Surrogate-model predictions

We ran estimated r2SCAN+rVV10 on antifluorite Ir₂P (110) on a cubic TiC (100) substrate and found that its separation work is 3.23 J/m².
When C2/c BiO2(100) on C2/m AlNbO4(20-1) is calculated with estimated r2SCAN+rVV10, the separation work is 0.65 J/m².
When rutile-type RuO₂ (110) on an orthorhombic Cs₂P₃ (111) substrate is calculated with estimated r2SCAN+rVV10 (remark: this method failed a lab check: work of separation), the separation work is 0.85 J/m².
We ran estimated r2SCAN+rVV10 on P213 PdGa(100) on Fddd TiSi2(111) and found that its separation work is 1.99 J/m².
When orthorhombic ZnSb (010) on a rhombohedral AgScO₂ (0001) substrate is calculated with estimated r2SCAN+rVV10, the separation work is 1.21 J/m².
When tetragonal CuAu (001) on an α-GaF₃ (101̄4) substrate is calculated with estimated r2SCAN+rVV10 (remark: this method failed a lab check: work of separation), the separation work is 1.11 J/m².
When the CaSnO₃ (001)/Ni (111) interface is calculated with estimated r2SCAN+rVV10 (remark: this method failed a lab check: a work of adhesion's change between two substrates), the ideal work of separation (W_sep) is 2.12 J/m².
We ran estimated r2SCAN+rVV10 on cubic AlAs (100) on a trigonal SrMg₂Sb₂ (0001) substrate and found that its separation work is 1.11 J/m².
We ran estimated r2SCAN+rVV10 on hexagonal Nb₅N₆ (0001) on a rhombohedral Ga₂O₃ (101̄1) substrate (remark: this method failed a lab check: work of separation) and found that its separation work is 2.78 J/m².
We ran estimated r2SCAN+rVV10 on tetragonal NbPd₃ (101) on a tetragonal Bi₂O₂Te (103) substrate (remark: this method failed a lab check: work of separation) and found that its separation work is 2.91 J/m².
When tetragonal TiAl (101) on an orthorhombic K₂SO₄ (100) substrate is calculated with estimated r2SCAN+rVV10 (remark: this method failed a lab check: work of separation), the separation work is 0.71 J/m².
We ran estimated r2SCAN+rVV10 on tetragonal Pt₂Si (101) on a rhombohedral KSmS₂ (0001) substrate (remark: this method failed a lab check: work of separation) and found that its separation work is 0.45 J/m².